# Predictions of a model fitted to DFT for materials that may not exist

With ML-r2SCAN+rVV10, we obtain for the (0 1 0) facet of orthorhombic sodium tin selenide Na2Sn2Se3 (space group Pmmn) an ionization energy of 4.37 eV.
Calculations on the (2 0 1) facet of triclinic Sr2La2SiGe3Se6S2 (space group P-1) with ML-r2SCAN meta-GGA yield an ionization energy of 4.66 eV.
With ML-r2SCAN meta-GGA, we obtain for the (11-20) surface of InHfTe3 (space group R-3) an ionization energy of 5.13 eV.
With ML-r2SCAN meta-GGA, we obtain for the (1 1 -2) facet of monoclinic aluminum chromium oxide Al3CrO6 (space group Pc) an ionization energy of 5.79 eV.
Calculations on the (1 0 -1) facet of monoclinic barium molybdenum nitride BaMoN3 (space group C2/m) with ML-r2SCAN meta-GGA yield an ionization energy of 3.65 eV.
Calculations on the (1 1 2) facet of orthorhombic Rb4LiCuAl2P4 (space group Pmm2) with ML-r2SCAN+rVV10 yield an ionization energy of 2.59 eV.
Calculations on the (1 0 1) facet of monoclinic lanthanum bismuth oxide LaBi3O6 (space group P2_1/c) with ML-r2SCAN meta-GGA yield an ionization energy of 4.78 eV.
With ML-r2SCAN meta-GGA, we obtain for the (10-11) facet of hexagonal Cs3OAt (space group P6_3/mmc) an ionization energy of 2.40 eV.
Calculations on the (001) surface of RbHf4Nb2N9 (space group P-1) with ML-r2SCAN meta-GGA yield an ionization energy of 3.25 eV.
Calculations on the (01-13) facet of trigonal magnesium aluminum selenide MgAl2Se4 (space group P-3m1) with ML-r2SCAN+rVV10 yield an ionization energy of 5.42 eV.
With ML-r2SCAN+rVV10, we obtain for the (0 0 1) facet of tetragonal indium calcium chloride InCa2Cl5 (space group I4/mcm) an ionization energy of 6.49 eV.
Calculations on the (0001) facet of triclinic C18H18Br2N2O2 (space group P-1) with ML-r2SCAN+rVV10 yield an ionization energy of 5.31 eV.